ML-DFT-r2SCAN gives the (010) surface of indium iridium oxide (In2IrO5) (Cmcm, No. 63) (from the bulk band edges) an ionisation energy of 6.09 eV. ML-r2SCAN+U+rVV10 predicts that the (110) surface of K2MnCl4 (potassium tetrachloromanganate(II)) (I4/mmm, No. 139) (from the bulk band edges) has an ionisation energy of 6.79 eV. ML-DFT-HSE06 gives the (101) surface of KSc2GaSe4 (I-42m) (from the bulk band edges) an ionisation energy of 4.30 eV. ML-DFT-HSE06 gives the (02-21) surface of lithium calcium copper telluride (Li3CaCuTe3) (R3m, No. 160) (from the bulk band edges) an ionisation energy of 4.58 eV. ML-r2SCAN+U predicts that the (101) surface of copper tungsten oxide (Cu4WO5) (P4_2nm, No. 102) (from the bulk band edges) has an ionisation energy of 5.16 eV. ML-DFT-HSE06 gives the (21-34) surface of Sc3GaS6 (R-3) (from the bulk band edges) an ionisation energy of 6.52 eV. ML-DFT-HSE06 predicts that the (11-1) surface of CoTcAs2O6 (C2/c, No. 15) (from the bulk band edges) has an ionisation energy of 6.25 eV. ML-r2SCAN+U predicts that the (001) surface of MnN2O5 (C2/c, No. 15) (from the bulk band edges) has an ionisation energy of 6.68 eV. ML-DFT-r2SCAN predicts that the (110) surface of Cu2Ti2O5I2 (P-4, No. 81) (from the bulk band edges) has an ionisation energy of 6.00 eV. ML-DFT-HSE06 gives the (010) surface of BaMnP2O7 (P-1) (from the bulk band edges) an ionisation energy of 6.75 eV. ML-DFT-HSE06 gives the (01-12) surface of hexagonal elpasolite Cs2NaCrF6 (from the bulk band edges) an ionisation energy of 6.06 eV. ML-DFT-HSE06 gives the (10-11) surface of SrCa2P2 (P-3m1) (from the bulk band edges) an ionisation energy of 3.60 eV. ML-DFT-HSE06 gives the (10-12) surface of Fr2SeO3 (P-3m1, No. 164) (from the bulk band edges) an ionisation energy of 5.67 eV. ML-DFT-r2SCAN predicts that the (11-2) surface of P2O5 (phosphorus pentoxide) (C2, No. 5) (from the bulk band edges) has an ionisation energy of 10.56 eV. ML-DFT-r2SCAN gives the (010) surface of scandium iridium oxide (Sc2IrO5) (C2/c, No. 15) (from the bulk band edges) an ionisation energy of 4.78 eV. ML-DFT-HSE06 gives the (01-1) surface of zinc platinum fluoride (ZnPtF6) (P-1, No. 2) (from the bulk band edges) an ionisation energy of 10.52 eV. ML-DFT-HSE06 predicts that the (110) surface of rubidium copper vanadium oxide (Rb2CuVO4) (Cmc2_1, No. 36) (from the bulk band edges) has an ionisation energy of 4.45 eV. ML-DFT-r2SCAN gives the (01-12) surface of lithium indium iridium sulfide (Li2InIrS4) (R-3m, No. 166) (from the bulk band edges) an ionisation energy of 5.21 eV. ML-DFT-HSE06 predicts that the (10-2) surface of NdSF (P2_1/c, No. 14) (from the bulk band edges) (remark: 4f levels left out) has an ionisation energy of 6.25 eV. ML-DFT-HSE06 gives the (01-18) surface of Sr7Sb2O12 (R32, No. 155) (from the bulk band edges) an ionisation energy of 4.68 eV. ML-DFT-r2SCAN predicts that the (013) surface of strontium rhodium niobium oxide (Sr4RhNbO8) (P-1, No. 2) (from the bulk band edges) has an ionisation energy of 4.16 eV. ML-DFT-r2SCAN gives the (001) surface of CdBi6O4(PO4)4 (P-1, No. 2) (from the bulk band edges) an ionisation energy of 6.36 eV. ML-DFT-HSE06 predicts that the (010) surface of Zn2Ga3SbN6 (Pm, No. 6) (from the bulk band edges) has an ionisation energy of 6.12 eV. ML-r2SCAN+rVV10 predicts that the (201) surface of SrYb2O4 (C2/m) (from the bulk band edges) has an ionisation energy of 4.46 eV. ML-DFT-HSE06 gives the (11-1) surface of barium chromium fluoride (BaCrF6) (C2/m, No. 12) (from the bulk band edges) an ionisation energy of 9.65 eV. ML-DFT-HSE06 gives the (10-1) surface of AlP2 (P-1) (from the bulk band edges) an ionisation energy of 5.68 eV. ML-DFT-r2SCAN gives the (112) surface of yttrium cobalt oxide (YCo3O6) (C2/m, No. 12) (from the bulk band edges) an ionisation energy of 5.97 eV. ML-DFT-r2SCAN gives the (21-30) surface of LaZnGa2AlP4O (P6_3mc, No. 186) (from the bulk band edges) an ionisation energy of 4.90 eV. ML-DFT-HSE06 gives the (112) surface of Ta3Sb7O18 (P21/m) (from the bulk band edges) an ionisation energy of 6.51 eV. ML-DFT-r2SCAN predicts that the (01-12) surface of RbNa2Fe2Bi4Sb3O18 (R3, No. 146) (from the bulk band edges) has an ionisation energy of 5.71 eV. ML-DFT-HSE06 predicts that the (10-10) surface of gadolinium erbium hydride (Gd2ErH9) (P-3c1, No. 165) (from the bulk band edges) (remark: 4f levels left out) has an ionisation energy of 3.23 eV. ML-DFT-r2SCAN gives the (012) surface of barium lanthanum fluoride (Ba2LaF7) (P2_1/c, No. 14) (from the bulk band edges) an ionisation energy of 8.13 eV.